Pnma PtSi(100) on P3121 Te(10-10)
functional: ML-r2SCAN+rVV10
remark: this method failed a lab check
interfacial work of separation: 1.3 J/m2

I-42m Ag2BaGeS4(110) on P6422 TaSi2(0001)
functional: ML-r2SCAN+rVV10
remark: this method failed a lab check
interfacial work of separation: 1.4 J/m2

titanium monosilicide (001)/lithium fluoride (100) junction
functional: ML-r2SCAN+rVV10
remark: this method failed a lab check
interfacial work of separation: 0.4 J/m2

copper dialuminide (110)/aluminum(111) junction, lattice match 2
functional: ML-r2SCAN+rVV10
remark: this method failed a lab check
interfacial work of separation: 2.0 J/m2

FeAl3Si2(110)/Ge2N2O(010) [Cmc21] junction
functional: ML-r2SCAN+rVV10
remark: this method failed a lab check
interfacial work of separation: 2.9 J/m2

Fm-3m KBr(100) on P42/mnm TiO2(110)
functional: ML-r2SCAN+rVV10
remark: this method failed a lab check
interfacial work of separation: 0.3 J/m2

zinc hexafluorostannate (01-12)/niobium phosphide (001) junction
functional: ML-r2SCAN+rVV10
remark: this method failed a lab check
interfacial work of separation: 3.0 J/m2

PtAl(100)/Ca4P2O(001) junction
functional: ML-r2SCAN+rVV10
remark: this method failed a lab check
interfacial work of separation: 1.5 J/m2

Fm-3m Pt(111) on R3m ZrCl2(0001)
functional: ML-r2SCAN+rVV10
remark: this method failed a lab check
interfacial work of separation: 0.6 J/m2

cuprous oxide (110)/trigonal germanium dioxide (10-11) junction
functional: ML-r2SCAN+rVV10
remark: this method failed a lab check
interfacial work of separation: 1.7 J/m2

lead metaantimonate (11-20)/silica(100) [P41212] junction, lattice match 4
functional: ML-r2SCAN+rVV10
remark: this method failed a lab check
interfacial work of separation: 2.6 J/m2

ScAlN2(010) [wurtzite (10-10)]/calcium scandate (100) junction, lattice match 2
functional: ML-r2SCAN+rVV10
remark: this method failed a lab check
interfacial work of separation: 1.6 J/m2

RuAl2(111)/hexagonal silicon nitride (10-10) junction, lattice match 3
functional: ML-r2SCAN+rVV10
remark: this method failed a lab check
interfacial work of separation: 2.7 J/m2

diyttrium carbide (0001)/tetragonal molybdenum dioxide (100) junction, lattice match 2
functional: ML-r2SCAN+rVV10
remark: this method failed a lab check
interfacial work of separation: 3.7 J/m2

I-42m Cu2ZnGeSe4(001) on Pm-3m KZnF3(100)
functional: ML-r2SCAN+rVV10
remark: this method failed a lab check
interfacial work of separation: 0.6 J/m2

Y3TaO7(100)/Nb5Ge3(110) junction
functional: ML-r2SCAN+rVV10
remark: this method failed a lab check
interfacial work of separation: 2.1 J/m2

Pm(0001)/copper diselenide (010) junction
functional: ML-r2SCAN+rVV10
remark: this method failed a lab check
interfacial work of separation: 4.1 J/m2

F-43m BAs(110) on F-43m AlP(110)
functional: ML-r2SCAN+rVV10
remark: this method failed a lab check
interfacial work of separation: 1.4 J/m2

lanthanum oxyfluoride (100)/tetraindium triselenide (010) junction
functional: ML-r2SCAN+rVV10
remark: this method failed a lab check
interfacial work of separation: 0.6 J/m2

indium(I) iodide (010)/hafnium oxide (011) [Pbca] junction
functional: ML-r2SCAN+rVV10
remark: this method failed a lab check
interfacial work of separation: 0.7 J/m2

Cmcm BaPd(010) on Pm-3m NbRh3(100)
functional: ML-r2SCAN+rVV10
remark: this method failed a lab check
interfacial work of separation: 2.1 J/m2

indium niobate (110)/YZn(110) junction
functional: ML-r2SCAN+rVV10
remark: this method failed a lab check
interfacial work of separation: 3.0 J/m2

indium(001)/manganese aluminum (001) junction
functional: ML-r2SCAN+rVV10
remark: this method failed a lab check
interfacial work of separation: 2.2 J/m2

C2/m Pt3Si(110) on F-43m AgI(110)
functional: ML-r2SCAN+rVV10
remark: this method failed a lab check
interfacial work of separation: 1.0 J/m2